Machine-learning estimates for possibly hypothetical materials (not calculations).

ML-DFT-r2SCAN gives the HfSiO4/Mo3Au interface, with 2 O/nm² at the interface (remark: a learned potential made the glass) a unrelaxed work of separation of 1.3 J/m². ML-DFT-HSE06 predicts that hexagonal CuSc4Se2 (space group P63/mmc) has a predicted band gap of 0.0 eV. ML-r2SCAN+rVV10 with HSE06 band edges predicts that Pm-3m CoGa(110) on P-1 HfZrO4(001) [baddeleyite (001)] (remark: this method failed a lab check) has an electron barrier of 1.5 eV. ML-r2SCAN+rVV10 predicts that Cmcm TiSi2(010) grown on Immm Nb3B4(001) (remark: this method failed a lab check) has a work of separation of 4.5 J/m². ML-DFT-r2SCAN gives Ag3Cd2In (space group P2/c) a formation energy of 0.0 eV/atom. ML-r2SCAN with HSE06 band edges gives a CoSi2/H-terminated diamond(110) stack (remark: this method failed a lab check) an electron barrier of 4.9 eV. an ML model of a dielectric-dependent hybrid with spin–orbit coupling predicts that a PbTiO3/K0.5Na0.5NbO3 heterostructure, (001) orientation, at the in-plane lattice constant of SrTiO3 (remark: this method failed a lab check) has an electron barrier from the first layer into the second of -0.4 eV. ML-r2SCAN+rVV10 with HSE06 band edges gives Pm-3m TiIr3(110) on C2/c Lu2SiO5(11-1) (remark: this method failed a lab check) an electron barrier of 2.5 eV.